Estimates for ideal, clean interfaces

1. rhombohedral SbI3(10-11) deposited on vacancy-ordered double perovskite Cs2ZrCl6(100): ML-estimated r²SCAN+rVV10 work of interfacial separation 0.2 J/m²
2. Sr(001) on YPO4(100) (zircon structure): ML-estimated r²SCAN+rVV10 (remark: this method failed a lab check: a work of adhesion's change between two substrates) work of separation (WoS) 0.8 J/m²
3. orthorhombic Pd3S(001) deposited on tetragonal Y2BiO2(103): ML-estimated r²SCAN+rVV10 work of interfacial separation 1.6 J/m²
4. rhombohedral AlF3(10-11) deposited on tetragonal Sr4As2O(101): ML-estimated r²SCAN+rVV10 work of interfacial separation 1.4 J/m²